| Formula | Functional | Unrelaxed work of separation [J/m²] |
|---|---|---|
| 1L-PtSe<sub>2</sub> in contact with NiTe<sub>2</sub> | ML-r²SCAN+rVV10 | 0.32 |
| 1L-PbI<sub>2</sub> in contact with Ru(10-10) | ML-r²SCAN+rVV10 | 1.03 |
| monolayer WSi2N4 on Ta(111) | ML-r²SCAN+rVV10 | 0.53 |
| 1L-PtS<sub>2</sub> in contact with Co(10-10) | ML-r²SCAN+rVV10 | 2.06 |
| monolayer InSe on TiN(100) | ML-r²SCAN+rVV10 | 0.60 |
| 1L-MoSe<sub>2</sub> in contact with Pd(111) | ML-r²SCAN+rVV10 | 1.32 |
| 1L-GeSe in contact with Cd(10-10) | ML-r²SCAN+rVV10 | 0.55 |
| monolayer BiOCl on Cd(0001) | ML-r²SCAN+rVV10 | 0.31 |
| 1L-MoSi<sub>2</sub>N<sub>4</sub> in contact with Ni(100) | ML-r²SCAN+rVV10 | 0.80 |
| 1L-WSSe (S side down) in contact with Sb(0001) | ML-r²SCAN+rVV10 | 0.25 |
| 1L-PtS<sub>2</sub> in contact with CoSi<sub>2</sub>(110) | ML-r²SCAN+rVV10 | 1.09 |
| 1L-HfSe<sub>2</sub> in contact with Pt(111) | ML-r²SCAN+rVV10 | 1.07 |
| monolayer WSi2N4 on PdBi2 | ML-r²SCAN+rVV10 | 0.31 |
| 1L-MoSSe (S side down) in contact with Ti<sub>2</sub>CCl<sub>2</sub> | ML-r²SCAN+rVV10 | 0.30 |
| 1L-MoS<sub>2</sub> in contact with In(101) | ML-r²SCAN+rVV10 | 0.46 |
| 1L-WSi<sub>2</sub>N<sub>4</sub> in contact with Sn(101) | ML-r²SCAN+rVV10 | 0.29 |
| 1L-h-BN in contact with Pt<sub>3</sub>Sn(111) | ML-r²SCAN+rVV10 | 0.42 |
| 1L-MoS<sub>2</sub> in contact with Ta<sub>2</sub>Se | ML-r²SCAN+rVV10 | 0.35 |
| 1L-ZrS<sub>2</sub> in contact with Sn(100) | ML-r²SCAN+rVV10 | 0.47 |
| monolayer InSe on NiSi2(111) | ML-r²SCAN+rVV10 | 0.30 |
| 1L-HfSe<sub>2</sub> in contact with NiSi<sub>2</sub>(111) | ML-r²SCAN+rVV10 | 0.58 |
| 1L-HfSe<sub>2</sub> in contact with PtTe<sub>2</sub> | ML-r²SCAN+rVV10 | 0.26 |
| 1L-BiOCl in contact with Ti<sub>3</sub>C<sub>2</sub>Cl<sub>2</sub> | ML-r²SCAN+rVV10 | 0.21 |
| 1L-HfS<sub>2</sub> in contact with Rh(110) | ML-r²SCAN+rVV10 | 2.09 |
| 1L-ZrS<sub>3</sub> in contact with Pd(111) | ML-r²SCAN+rVV10 | 1.81 |
| 1L-SnS in contact with Zr(0001) | ML-r²SCAN+rVV10 | 4.71 |
| monolayer PtTe2 on Hf(0001) | ML-r²SCAN+rVV10 | 2.05 |
| monolayer MoTe2 on MoSi2(110) | ML-r²SCAN+rVV10 | 0.92 |
| 1L-WSSe (Se side down) in contact with IrO<sub>2</sub>(110) | ML-r²SCAN+rVV10 | 0.51 |
| 1L-phosphorene in contact with VSe<sub>2</sub> | ML-r²SCAN+rVV10 | 0.32 |
| 1L-InSe in contact with TiSe<sub>2</sub> | ML-r²SCAN+rVV10 | 0.24 |
| 1L-WSi<sub>2</sub>N<sub>4</sub> in contact with Sb(0001) | ML-r²SCAN+rVV10 | 0.25 |